Ti14Ga4Fe2B9 (space group P2/m) was studied in ML-r2SCAN meta-GGA, where its plasma frequency equals 2.09 eV. amorphous Ge24Te76 was studied in ML-HSE06 hybrid DFT (remark: a learned potential made the glass), where its estimated band gap (tail states excluded) equals 1.24 eV. Mn on Ga's site in LiGa3P2Se2 (space group P-4m2) was studied in ML-r²SCAN+rVV10 with HSE06 band edges (remark: further charges may be stable), where its ε(+/0) − Ev equals 0.22 eV. Within ML-HSE06 hybrid DFT, Tl16Hg7MoTe16 (space group Cm) is found to have an estimated energy gap of 0.57 eV. silicon aluminum oxynitride glass (Si0.61Al0.39O1.058N0.498) was studied in ML-r2SCAN meta-GGA (remark: a learned potential made the glass), where its static dielectric constant equals 7.02. Within ML-r2SCAN meta-GGA, the (150) MgTi2N3 surface (space group Immm) is found to have a workfunction of 2.81 eV. Within ML-r²SCAN+rVV10, ZnMgOx glass (Zn:Mg = 84:16) (remark: a learned potential made the glass) is found to have an energy of formation of -1.72 eV/atom. Within ML-r²SCAN with HSE06 band edges, an YZn3 contact on diamond(110) (remark: this method failed a lab check) is found to have a ΦBn of 4.18 eV. Within ML-r²SCAN and HSE06, Tm2WO6 (space group P212121) is found to have a static dielectric constant of 18.1. amorphous Zr58Ta29Ti13 oxide was studied in ML-r²SCAN+rVV10 (remark: a learned potential made the glass), where its material density equals 6.15 g/cm3. Fe_Ge in MgGeAs2 (space group I-42d) was studied in an ML model of the study of a defect (r²SCAN, against HSE06's band edges) (remark: further charges may be stable), where its ΔHf of the defect at EF = E_VBM + Eg/2 in its most favorable growth limit equals 1.43 eV. Within ML-r2SCAN meta-GGA, Zn3FeO4 (space group Pm-3m) is found to have a ΔEf of -1.44 eV/atom. Within ML-r2SCAN meta-GGA, Ca2ZnWN4 (space group P21) is found to have a CBM effective mass of 1.51 m_e. a film of In(101) (I4/mmm) on AgInSe2(101) (I-42d), coincidence cell 2 was studied in ML-r²SCAN+rVV10 with HSE06 band edges (remark: this method failed a lab check), where its ΦBn equals -0.10 eV. Within ML-r²SCAN+rVV10, amorphous Ti76Ge24 oxynitride with 22% N (remark: a learned potential made the glass) is found to have a material density of 4.16 g/cm3. the (100) SrCo2O2 surface (space group I41/amd) (from the bulk band edges) was studied in ML-r2SCAN meta-GGA, where its ionization potential equals 3.37 eV. Al0.58Si0.35P0.07O1.75 glass was studied in ML-r²SCAN+rVV10 (remark: a learned potential made the glass), where its material density equals 2.68 g/cm3. Within ML-r2SCAN meta-GGA, a solid solution of fluorine in palladium at a temperature of 450 K is found to have a Gibbs free energy of grain boundary segregation of -0.74 eV. Within ML-r2SCAN meta-GGA, a Mo3Os contact on 4H-SiC(0001) is found to have a γ_int of 1.80 J m⁻². PaV9B3SbO29 (space group P1) was studied in ML-r2SCAN meta-GGA, where its incompressibility equals 74 GPa. the KTaO3/SrHfO3 interface, pseudomorphic on SrTiO3(001) was studied in an ML model of a dielectric-dependent hybrid+SOC (remark: this method failed a lab check), where its valence band offset (KTaO3 relative to SrHfO3) equals 0.08 eV. CsEuSiSe4 (space group P21/m) was studied in ML-r2SCAN meta-GGA, where its ΔEf equals -1.35 eV/atom. Ti0.54Hf0.46Ox glass was studied in ML-r²SCAN+rVV10 (remark: a learned potential made the glass), where its energy of formation equals -3.50 eV/atom. Within ML-r²SCAN with hybrid band edges, Al0.8Hf0.2O1.6/single-layer WS2 (remark: a learned potential made the glass; this method failed a lab check) is found to have an electron tunneling barrier of 1.93 eV.